Machine-learning estimates, not calculations

Task: estimate the ML-predicted r2SCAN result for interstitial Pd diffusion in C (Fd-3m) (diamond-cubic, charge +2).
Answer: rate-limiting migration barrier 3.31 eV

Task: estimate the ML-estimated HSE06 result for the nearest-neighbour configuration of Fe at an interstitial site and Si substituting for Zr in monoclinic ZrO2 (P21/c) (remark: shallow levels aren't counted).
Answer: thermodynamic charge transition level (+1/0) from the valence band 3.71 eV

Task: estimate the ML-HSE06 result for a single N atom replacing Si with an extra Fe atom between lattice sites as its nearest neighbour in diamond cubic Si (Fd-3m).
Answer: binding energy with the Fermi level at mid-gap 1.15 eV

Q: What does ML-predicted r2SCAN give for interstitial Zn atoms carrying total charge 0 in Al2O3 (R-3c) (corundum)?
A: The hopping barrier for long-range diffusion is 1.45 eV.

Q: What does ML-HSE06 give for Ti replacing a B atom beside substitutional Re on the B sublattice in h-BN (P63/mmc)?
A: The binding energy of the +3 complex is -1.27 eV.

Task: estimate the ML-predicted HSE06 result for Fe substituting for Si in the first coordination shell of Cu at an interstitial site in α-quartz SiO2 (remark: shallow levels aren't counted).
Answer: (+1/0) level measured from the valence band maximum 2.66 eV

Q: What does ML-HSE06 give for Be on the Mo site paired with O at a S site in 2H-MoS2 (P63/mmc)?
A: The binding energy of the pair in charge state -1 is 0.35 eV.

Q: What does surrogate r2SCAN give for Y_Si with a neighbouring V_Si in the +3 charge state in 4H-SiC?
A: The activation energy for migration is 4.98 eV.

Task: estimate the ML-predicted r2SCAN result for cobalt migration by the vacancy mechanism in Pt (Fm-3m) (fcc, on Pt's site, paired with a vacancy of Pt).
Answer: migration barrier 1.18 eV

Q: What does ML-estimated HSE06 give for the Li_Zr-N_O complex in HfZrO4 (Pc) (an ordered alloy)?
A: The energy gain upon Li_Zr(-1) + N_O(+2) → Li_Zr–N_O(+1) is 3.75 eV.

Task: estimate the surrogate r2SCAN result for N in interstitial configuration, q = +5 in In2O3 (Ia-3) (bixbyite).
Answer: migration barrier 1.63 eV

Q: What does ML-predicted r2SCAN give for manganese migration by the interstitial mechanism in TiO2 (P42/mnm) (rutile, charge 0)?
A: The migration barrier is 0.79 eV.